Machine-learning estimates, not calculations

ML-r2SCAN+rVV10 gives P3121 IrGe4(0001) on P63/mmc Mg(10-11) a work of separation of 2.1 J/m².
ML-r2SCAN+rVV10 gives P63/mmc Hf (10-10) on top of P42/mnm MoO2 (001) a work of separation of 4.3 J/m².
ML-r2SCAN+rVV10 gives P63/mmc VP (10-10) on top of Fm-3m PbSe (100) (remark: this method failed a lab check: work of separation) a work of separation of 0.8 J/m².
ML-r2SCAN+rVV10 gives P-4m2 Ga2AsP (100) [zincblende (110)] on top of Cmme Pb2OClF (010) a work of separation of 0.6 J/m².
ML-r2SCAN+rVV10 predicts that I4/mmm NbGa3 (001) on top of Pnma SrNbO3 (101) has a work of separation of 1.9 J/m².
ML-r2SCAN+rVV10 gives P-3m1 PtTe2 (0001) on top of P4/nmm PaAs2 (001) a work of separation of 0.6 J/m².
ML-r2SCAN+rVV10 gives Fd-3m NdPt2 (110) on top of Immm Sr2PdO3 (001) (remark: this method failed a lab check: work of separation) a work of separation of 1.5 J/m².
ML-r2SCAN+rVV10 predicts that P-4m2 InGaSb2 (112) [zincblende (110)] on top of Cmcm NaAlF4 (010) has a work of separation of 0.2 J/m².